Surrogate-model predictions

Compound	Space group	Case	Functional	Remark	(4-/5-) CTL above the VBM [eV]
hafnium(IV) oxide	Pca2_1	W_{Hf}-Ni_{i}	surrogate HSE06 hybrid DFT	shallow levels aren't counted	5.71